Estimated by a model fitted to DFT

surrogate HSE06 predicts that Pd on C's site next to interstitial vanadium (V, which isn't a vacancy) in C [Fd-3m] has a pairing energy (positive means attraction) for neutral pair from neutral constituents of 5.23 eV.

ML-estimated HSE06 gives In on Hf's site next to interstitial N in monoclinic HfO2 a fixed-charge binding energy (q = +2) of 1.35 eV.

estimated HSE06 predicts that the Mn interstitial and an interstitial Al atom on neighbouring sites in α-Al2O3 [R-3c] has a binding energy (positive if they attract) (Al_i(+1) + Mn_i(0) → Al_i–Mn_i(+1)) of 1.52 eV.

ML-estimated HSE06 predicts that Al on the Ga site next to interstitial Cr in wurtzite GaN has a binding energy (positive if they attract) (Fermi level at mid-gap) of 0.06 eV.

ML-estimated HSE06 predicts that a single In atom replacing Zr next to the Ge-on-Zr substitution in monoclinic ZrO2 has a binding energy (positive if they attract) (Ge_Zr(0) + In_Zr(-1) → Ge_Zr–In_Zr(-1)) of 0.2 eV.

ML-HSE06 gives a P_N substitution beside Hf substituting for Al in wurtzite AlN a binding energy, neutral complex from neutral partners of 0.3 eV.

estimated HSE gives a Cd substitutional on Hf neighboring vanadium in an interstitial position in zircon-type hafnium orthosilicate a binding energy Eb (Cd_Hf′′ + vanadium_i^{•••} ⇌ (Cd_Hf–vanadium_i)^{•}, isolated defects minus complex) of 3.34 eV.

surrogate HSE06 gives substitutional Mo on the Ga site adjacent to Cl substituting for O in beta-Ga2O3 [C2/m] a binding energy evaluated at the host's own trapped hole's level of -1.36 eV.

ML-predicted HSE06 predicts that a complex of Se replacing a S atom and a Cl_i interstitial in tungstenite (WS2) [P63/mmc] has a neutral binding energy of 0.06 eV.

surrogate HSE06 gives Ag substituting for C paired with a Ga atom occupying a Si site in 4H-SiC a fixed-charge binding energy (q = 0) of 1.13 eV.

ML-predicted HSE06 predicts that an extra Li atom between lattice sites next to an extra C atom between lattice sites in silicon has a binding energy of the 0 complex of 1.21 eV.

surrogate HSE06 predicts that a nearest-neighbor pair of Sc substituting for Ti and Ca replacing a Ti atom in tetragonal SrTiO3 has a binding energy associated with Ca_Ti(0) + Sc_Ti(-1) → Ca_Ti–Sc_Ti(-1) of 0.02 eV.

ML-predicted HSE06 predicts that the C interstitial next to C occupying one P site in zinc-blende GaP has a binding energy of the pair in charge state 0 of 1.75 eV.

ML-estimated HSE06 gives the nearest-neighbour pair of the H interstitial and the Li_i defect in wurtzite ZnO [P63mc] a binding energy (positive if they attract) (Fermi level at the valence band's top) of -0.34 eV.

ML-estimated HSE06 predicts that La substituting for Zr with As occupying one O site as its nearest neighbour in HfZrO4 [Pc] (an ordered alloy) has a complex binding energy for total charge +6 of 1.65 eV.

ML-estimated HSE06 predicts that an interstitial O atom and the Re-on-In substitution on neighbouring sites in bixbyite In2O3 has a charge-conserving binding energy for Re_In(+1) + O_i(0) → Re_In–O_i(+1) of 2.37 eV.